## NbCs4SbS3 (R3m)
ML-r²SCAN results
r2SCAN high-frequency relative permittivity: 4.08

## MgCaP2O7 (P-1), Li substitutional on Mg, in the growth limit that most favours this defect
ML-r2SCAN with HSE06 band edges results
remark: further charges may be stable
ΔH_f (E_F = E_VBM + E_g/2): -0.52 eV